Machine-learning estimates, not calculations

compound	theory	remark	work of separation [J/m²]
monoclinic BiVO4(010)/cubic RbCl(100) interface	estimated r2SCAN+rVV10	-	0.32
orthorhombic MgSiN2(010)/monoclinic ZrS3(001) interface	estimated r2SCAN+rVV10	-	0.37
Cmcm Hf3AlN(021) on Cmce CoGe2(110)	estimated r2SCAN+rVV10	-	3.98
Fm-3m ZrC(100) on P-3m1 ZrSe2(0001)	estimated r2SCAN+rVV10	this method failed a lab check: work of separation	0.72
tetragonal TaMoN(001)/cubic GaSb(100) interface	estimated r2SCAN+rVV10	this method failed a lab check: work of separation	1.3
rhombohedral BaNiF6(10-10)/tetragonal CuAlTe2(110) interface	estimated r2SCAN+rVV10	-	0.79
R-3m NaInS2(10-14) on I4/mcm RbN3(112)	estimated r2SCAN+rVV10	-	0.33
Pb(001) in contact with baddeleyite-structured HfO2(111)	estimated r2SCAN+rVV10	this method failed a lab check: a work of adhesion's change between two substrates	0.45
cubic Ni(111)/cubic Sr3SnO(100) interface	estimated r2SCAN+rVV10	-	2.18
cubic NbO(100)/orthorhombic RuP2(101) interface	estimated r2SCAN+rVV10	this method failed a lab check: work of separation	3.83
cubic Cu(110)/cubic LaMg2(110) interface	estimated r2SCAN+rVV10	-	2.68
hexagonal Ta2AlC(0001)/tetragonal TiAl3(101) interface	estimated r2SCAN+rVV10	-	4.17